Estimated by a model fitted to DFT

P63/mmc AuSn(10-11) on P42/mnm CoGa3(100) / ML-predicted r2SCAN+rVV10 / work of separation 1.8 J/m²
film of NbO (110) on CdSiAs₂ (101) / ML-predicted r2SCAN+rVV10 (remark: this method failed a lab check: work of separation) / work of separation 1.62 J/m²
film of Nb (111) on LaRh (010) / ML-predicted r2SCAN+rVV10 / work of separation 2.47 J/m²
film of CoPt (001) on MoGe₂ (101) / ML-predicted r2SCAN+rVV10 / work of separation 3.75 J/m²
film of Pm (0001) on Co₂MnGe (110) / ML-predicted r2SCAN+rVV10 / work of separation 3.26 J/m²
Pm-3m ThTe(110) on Pm-3m NbRh3(111) / ML-predicted r2SCAN+rVV10 / work of separation 3.13 J/m²
P6/mmm ScB2(10-11) on I4/mmm Sr4As2O(001) / ML-predicted r2SCAN+rVV10 (remark: this method failed a lab check: work of separation) / work of separation 1.07 J/m²
Pnma Cr3C(011) on P63mc GaN(10-10) / ML-predicted r2SCAN+rVV10 (remark: this method failed a lab check: work of separation) / work of separation 3.21 J/m²
film of Ag (111) on TiAl₃ (001) / ML-predicted r2SCAN+rVV10 / work of separation 2.52 J/m²
film of VRh₃ (111) on TiIr₃ (111) / ML-predicted r2SCAN+rVV10 / work of separation 6.04 J/m²
film of Sr₃SnO (100) on MgSiN₂ (010) / ML-predicted r2SCAN+rVV10 (remark: this method failed a lab check: work of separation) / work of separation 1.92 J/m²
Fm-3m ScS(100) on Fm-3m CaO(100) / ML-predicted r2SCAN+rVV10 (remark: this method failed a lab check: work of separation) / work of separation 0.53 J/m²
P63mc AlN(11-20) on R-3c IrF3(01-12) / ML-predicted r2SCAN+rVV10 / work of separation 2.44 J/m²
film of TiSi₂ (021) (Cmcm) on Y₂BiO₂ (103) / ML-predicted r2SCAN+rVV10 / work of separation 1.24 J/m²
film of CaMg₂N₂ (0001) on ZnO (0001)A / ML-predicted r2SCAN+rVV10 / work of separation 2.23 J/m²
film of BaNb₇O₉ (001) on MoN (101̄0) / ML-predicted r2SCAN+rVV10 / work of separation 1.92 J/m²
film of ScPtSb (100) on ZrCoBi (100) / ML-predicted r2SCAN+rVV10 / work of separation 2.49 J/m²
film of Nb₃Sn (110) on Sc₂Se₃ (001) / ML-predicted r2SCAN+rVV10 (remark: this method failed a lab check: work of separation) / work of separation 2.16 J/m²
Pm-3m CoGa(110) on Fm-3m LaBi(100) / ML-predicted r2SCAN+rVV10 / work of separation 1.44 J/m²
film of Ti (0001) on Ba₂PCl (0001) / ML-predicted r2SCAN+rVV10 (remark: this method failed a lab check: work of separation) / work of separation 1.07 J/m²
film of LaPb₃ (110) on Pt (111) / ML-predicted r2SCAN+rVV10 / work of separation 3.04 J/m²
Pm-3n V3Ge(111) on Pm-3n V3Si(100) / ML-predicted r2SCAN+rVV10 / work of separation 4.53 J/m²
film of InTe (110) on TmMg (100) / ML-predicted r2SCAN+rVV10 / work of separation 2.46 J/m²
film of Nb₃Sn (100) on Al (100) / ML-predicted r2SCAN+rVV10 / work of separation 3.4 J/m²